Predictions of a model fitted to DFT for possibly hypothetical materials (not first-principles results).

In4Sn3O12(01-1) [P-1] with a PbI2(0001) [P63mc] [4H polytype] overlayer
functional: ML-r2SCAN+rVV10 with HSE06 band edges
valence band offset Ev(film) − Ev(substrate): 1.29 eV

SrSe(100) [Fm-3m] with a La2O2Te(103) [I4/mmm] overlayer
functional: ML-r2SCAN+rVV10 with HSE06 band edges
valence band offset Ev(film) − Ev(substrate): 0.82 eV

ZnSe(110) [F-43m] with an In2O3(110) [Ia-3] overlayer
functional: ML-r2SCAN+rVV10 with HSE06 band edges
valence band offset Ev(film) − Ev(substrate): -1.97 eV

Bi2Se3(0001) [R-3m] with a RbHoO2(0001) [R-3m] overlayer
functional: ML-r2SCAN+rVV10 with HSE06 band edges
remark: 4f levels left out
valence band offset Ev(film) − Ev(substrate): 0.53 eV

F-43m CuI(110) on Cmcm Sr2Ta2O7(010)
functional: ML-r2SCAN+rVV10 with HSE06 band edges
valence band offset Ev(film) − Ev(substrate): 2.77 eV

Sr2Ta2O7(010) [Cmcm] with a TeO2(101) [P41212] overlayer
functional: ML-r2SCAN+rVV10 with HSE06 band edges
valence band offset Ev(film) − Ev(substrate): 0.54 eV

Fm-3m Cs2SnCl6(100) on I4/mmm Bi2O2Se(103), fit 2
functional: ML-r2SCAN+rVV10 with HSE06 band edges
valence band offset Ev(film) − Ev(substrate): -1.75 eV

CuGaSe2(110) [I-42d] with a SrHBr(001) [P4/nmm] overlayer
functional: ML-r2SCAN+rVV10 with HSE06 band edges
valence band offset Ev(film) − Ev(substrate): -1.41 eV

Cu2CdSiSe4(110) [Pmn21] with a BeTe(110) [F-43m] overlayer
functional: ML-r2SCAN+rVV10 with HSE06 band edges
valence band offset Ev(film) − Ev(substrate): 0.17 eV

AlInP2(112) [P-4m2] [zincblende (110)] with a Si3N4(10-10) [P31c] overlayer
functional: ML-r2SCAN+rVV10 with HSE06 band edges
valence band offset Ev(film) − Ev(substrate): -1.21 eV

Mg2Si(111) [Fm-3m] with a Mg2Ge(110) [Fm-3m] overlayer
functional: ML-r2SCAN+rVV10 with HSE06 band edges
valence band offset Ev(film) − Ev(substrate): 0.26 eV

PrN(100) [Fm-3m] with a Li2CeP2(0001) [P-3m1] overlayer, coincidence cell 2
functional: ML-r2SCAN+rVV10 with HSE06 band edges
remark: 4f levels left out
valence band offset Ev(film) − Ev(substrate): -0.34 eV

CdSe(10-10) [P63mc] with an AlP(110) [F-43m] overlayer
functional: ML-r2SCAN+rVV10 with HSE06 band edges
valence band offset Ev(film) − Ev(substrate): -0.03 eV

TiO2(110) [P42/mnm] with an AgTcO4(112) [I41/a] overlayer, coincidence cell 2
functional: ML-r2SCAN+rVV10 with HSE06 band edges
valence band offset Ev(film) − Ev(substrate): -0.12 eV

Pnma SrZnO2(001) on Immm Na2PtO2(011)
functional: ML-r2SCAN+rVV10 with HSE06 band edges
valence band offset Ev(film) − Ev(substrate): -1.26 eV

La2O2S(0001) [P-3m1] with a BaZnOS(010) [Cmcm] overlayer
functional: ML-r2SCAN+rVV10 with HSE06 band edges
valence band offset Ev(film) − Ev(substrate): -0.12 eV

CaGa2As2(20-25) [R-3m] with a Cu2CdSnTe4(101) [I-42m] overlayer
functional: ML-r2SCAN+rVV10 with HSE06 band edges
valence band offset Ev(film) − Ev(substrate): -1.00 eV

Ge2Sb2Te5(0001) [P-3m1] with a ThOSe(001) [P4/nmm] overlayer
functional: ML-r2SCAN+rVV10 with HSE06 band edges
valence band offset Ev(film) − Ev(substrate): -1.36 eV

Ca3WO6(001) [P21/c] with a GaSb(110) [F-43m] overlayer
functional: ML-r2SCAN+rVV10 with HSE06 band edges
valence band offset Ev(film) − Ev(substrate): 3.66 eV

WSe2(0001) [P63/mmc] with a Rb2PtCl6(111) [Fm-3m] overlayer
functional: ML-r2SCAN+rVV10 with HSE06 band edges
valence band offset Ev(film) − Ev(substrate): -2.30 eV

Cu2HgSiSe4(110) [Pmn21] with a Bi2O2Se(103) [I4/mmm] overlayer
functional: ML-r2SCAN+rVV10 with HSE06 band edges
valence band offset Ev(film) − Ev(substrate): -0.58 eV

I4/mmm RbAgO(100) on Pnnm FeP2(010)
functional: ML-r2SCAN+rVV10 with HSE06 band edges
valence band offset Ev(film) − Ev(substrate): 0.15 eV

HfS2(0001) [P-3m1] with an AlInN2(100) [Pmc21] [wurtzite (11-20)] overlayer
functional: ML-r2SCAN+rVV10 with HSE06 band edges
valence band offset Ev(film) − Ev(substrate): 0.82 eV

Bi12GeO20(100) [I23] with a SrS(100) [Fm-3m] overlayer
functional: ML-r2SCAN+rVV10 with HSE06 band edges
valence band offset Ev(film) − Ev(substrate): 0.94 eV

F-43m NbFeSb(110) on P4/nmm BaZrN2(001)
functional: ML-r2SCAN+rVV10 with HSE06 band edges
valence band offset Ev(film) − Ev(substrate): 0.79 eV

CuGaS2(103) [I-42d] with a SiO2(001) [I-42d] overlayer
functional: ML-r2SCAN+rVV10 with HSE06 band edges
valence band offset Ev(film) − Ev(substrate): -3.68 eV

Si(110) [Fd-3m] with a SrN6(011) [Fddd] overlayer
functional: ML-r2SCAN+rVV10 with HSE06 band edges
valence band offset Ev(film) − Ev(substrate): -2.79 eV

InGaAs2(100) [P-4m2] [zincblende (110)] with an AgLaOS(001) [P4/nmm] overlayer
functional: ML-r2SCAN+rVV10 with HSE06 band edges
valence band offset Ev(film) − Ev(substrate): -0.42 eV

LaN(100) [Fm-3m] with a RbGeI3(110) [Pm-3m] overlayer
functional: ML-r2SCAN+rVV10 with HSE06 band edges
valence band offset Ev(film) − Ev(substrate): 0.02 eV

Ba2NF(10-14) [R-3m] with a ZnGa2Te4(100) [I-4] overlayer
functional: ML-r2SCAN+rVV10 with HSE06 band edges
valence band offset Ev(film) − Ev(substrate): -0.39 eV

P63/mmc WS2(0001) on P21/c TaON(100)
functional: ML-r2SCAN+rVV10 with HSE06 band edges
valence band offset Ev(film) − Ev(substrate): 2.19 eV

Cmce FeSi2(010) on P3121 Te(10-10)
functional: ML-r2SCAN+rVV10 with HSE06 band edges
valence band offset Ev(film) − Ev(substrate): -0.47 eV